Estimates for ideal, clean interfaces

Calculations on the hexagonal BN(0001)/Cu2HgSiSe4(010) interface with estimated r2SCAN+rVV10 yield an ideal work of separation (W_sep) of 0.29 J/m^2.
With estimated r2SCAN+rVV10, we obtain for the LaRu2(100)/PdSe2(001) interface (remark: this method failed a lab check: work of separation) an ideal work of separation (W_sep) of 2.81 J/m^2.
With estimated r2SCAN+rVV10, we obtain for Fd-3m LaRu2(111) on Pm-3m LaCd(100) an ideal work of separation (W_sep) of 2.64 J/m^2.
With estimated r2SCAN+rVV10, we obtain for the Ti5Si3(10-10)/TiSe(10-10) interface an ideal work of separation (W_sep) of 2.57 J/m^2.